{"compound": "CaSn2B2O8", "space_group": "No. 62", "method": "ML-DFT (r2SCAN)", "hole Fröhlich coupling constant": 8.4}